Values estimated by a neural network for real and hypothetical materials (not calculations):

Compound & Space group & System & Theory & Mean hole mass in HSE06 [mₑ] \\
\hline
CdCuInS3 & R-3 & carriers: holes & ML-HSE06 with spin-orbit coupling where it matters, averaged at 300 K, over all directions & 1.1 \\